Values estimated by a neural network for materials that may not exist

## CrV2MnO6 in P2_1/c, no. 14
ML-HSE06 results
high-frequency dielectric constant: 5.8

## GaInCdTe4 in I-4, no. 82
ML-HSE06 results
high-frequency dielectric constant: 8

## Al2MgSiAs4 in I-4, no. 82
ML-r²SCANh results
high-frequency dielectric constant: 8

## K9Ag3Mo4O18 in R-3m
ML-r²SCAN results
high-frequency dielectric constant: 3.1

## ordered KSn0.5Si1.5As3 in C2/c, no. 15
ML-r²SCANh results
high-frequency dielectric constant: 8

## Sr4LaReO8 in P2/m
ML-HSE06 results
high-frequency dielectric constant: 4.0

## CaHoAgTe3 in Cmcm
ML-r²SCAN and r²SCAN+rVV10 results
high-frequency dielectric constant: 9

## BiCsTe2 in R-3m, no. 166
ML-r²SCAN and r²SCAN+rVV10 results
high-frequency dielectric constant: 10

## LaCuTe2 in P3m1
ML-r²SCAN and r²SCAN+rVV10 results
high-frequency dielectric constant: 10

## La2OS2 in P-3m1, no. 164
ML-HSE06 results
high-frequency dielectric constant: 5.3

## CeGdCu2O2Te2 in P4mm
ML-r²SCAN results
electronic dielectric permittivity ε_el (r2SCAN meta-GGA): 8

## TaRbS3 in Cmc2_1, no. 36
ML-r²SCAN results
electronic dielectric permittivity ε_el (r2SCAN meta-GGA): 6.3

## IrCrCaO6 in P-31c, no. 163
ML-HSE06 results
high-frequency dielectric constant: 8.0

## Ti2MoO2(CuO4)2 in P21/c
ML-r²SCAN+U and HSE06 results
high-frequency dielectric constant: 6.5

## GeSb2Se7 in P1, no. 1
ML-HSE06 results
high-frequency dielectric constant: 7.7

## Rb2GeSe3 in P-1
ML-HSE06 results
high-frequency dielectric constant: 3.9

## Ba3SrCa2S6 in I4/mmm
ML-r²SCAN results
electronic dielectric permittivity ε_el (r2SCAN meta-GGA): 4.4

## SrAl2I4 in I-42m, no. 121
ML-r²SCAN and r²SCAN+rVV10 results
high-frequency dielectric constant: 5.0

## CaK4Br6 in R-3c, no. 167
ML-r²SCAN and r²SCAN+rVV10 results
high-frequency dielectric constant: 2.7

## BeCa3Br6F26 in P2_1, no. 4
ML-HSE06 results
high-frequency dielectric constant: 2.2

## Cs2ZrTeO6 in Fm-3m
ML-r²SCAN results
electronic dielectric permittivity ε_el (r2SCAN meta-GGA): 4.4

## NiZnY2O6 in R-3, no. 148
ML-r²SCAN+U and HSE06 results
high-frequency dielectric constant: 6.3

## TaMnO3F in P-1, no. 2
ML-r²SCAN+U and HSE06 results
high-frequency dielectric constant: 3.6

## Fr2Cu2SnO6 in Pc
ML-B3LYP results
high-frequency dielectric constant: 3.8

## Fe4ErBaO7 in C2, no. 5
ML-r²SCAN+U and HSE06 results
high-frequency dielectric constant: 4.5

## VAlSbO6 in P4_2nm, no. 102
ML-r²SCAN+U and HSE06 results
high-frequency dielectric constant: 4.7

## GeO5W in Pnma, no. 62
ML-HSE06 results
high-frequency dielectric constant: 3.7

## MnCuP2O7 in P21/m
ML-r²SCAN and HSE06 results
high-frequency dielectric constant: 3.1

## La3ONSe2 in Pm
ML-HSE06 results
high-frequency dielectric constant: 5.8

## InPdCl6 in R-3, no. 148
ML-r²SCAN+U and PBEsol+U results
high-frequency dielectric constant: 5.9

## Sr2MgTeO6 in R-3
ML-r²SCAN results
high-frequency dielectric constant: 3.5

## CaCuAs2O7 in P21/c
ML-r²SCANh results
high-frequency dielectric constant: 3.2